Pd₂MgLaGe₂ (space group P3̄m1, trigonal) was studied in ML-DFT (r2SCAN), where its imaginary part of the interband dielectric function at 0.5 eV equals 51.
YbB₁₂H₁₂ (space group P31c, trigonal) was studied in ML-hybrid DFT (HSE06), where its refr. index equals 1.77.